Estimates, from a fitted model

For each compound: ML-estimated bandgap [eV]; ML-estimated bulk modulus K [GPa]; ML-estimated formation energy [eV/atom]; ML-estimated highest zone-centre phonon frequency [cm⁻¹]
KNb3Se1.99S0.01O12 is 3.47 57 -2.15 980
TbGdS3 is 2.09 80 -2.32 333
Er0.1Lu0.9ScO3 is 5.85 180 -3.90 690
In0.15Sb0.85TeRh is 0.43 110 -0.51 241
BeTe0.3Se0.7 is 3.24 80 -0.79 559
AlO is 3.61 130 -2.82 710
Ag3 Bi4 Nd3 O12 is 2.42 74 -1.88 563
Ca2NiTeO6 is 3.68 150 -2.27 743
Al4Si3 is 0.95 80 -0.04 426
Li2W2O6.98Mn0.02 is 3.39 60 -2.29 986
As1 Se7 Sr1 Ta3 is 0.51 60 -1.04 270
Ge0.9Sn0.1Se is 1.08 34 -0.29 234
Ce0.4Nd0.6TmO3 is 3.03 150 -3.88 630
Au1 Br4 Na1 O12 is 2.84 22 -0.18 887
Cs2Zn0.9Sr0.1Ge3Te8 is 1.09 16 -0.50 268
Cd1 O10 Sb2 Sm4 is 3.33 100 -2.83 680
Hf1 O4 S4 Yb4 is 2.05 110 -2.93 516
Ge1 Mo3 Se8 is 1.04 49 -0.62 367
Bi2 F8 Sr3 Te2 is 2.20 48 -2.85 396
tetragonal O7 S2 Tb2 [No. 138] is 6.10 90 -2.67 1052
MgO1.98S0.02H2 is 6.38 41 -1.92 4049
orthorhombic Tm0.95Lu0.05CrO3 [No. 62] is 3.26 200 -3.24 711
LuRbTe2 is 2.49 31 -1.52 144
NaPrTi2O6 is 3.31 160 -3.30 845
Cs2WI0.3Cl5.7 is 1.62 13 -1.66 354
Fe0.17ZrSe1.8S0.2 is 0.41 54 -1.44 299
Br2 F11 Sc3 Sr2 is 6.01 57 -3.90 564
Cl6 Li1 Nb1 Rb2 is 2.01 20 -1.98 345
K1 P1 Sn1 is 1.06 33 -0.46 307
Ag1 Al3 As2 Te2 is 1.64 57 -0.50 390
rubidium hafnium chloride (Rb2HfCl6) is 5.25 15 -2.30 325
YbSb2Se0.16S3.84 is 1.07 39 -0.88 331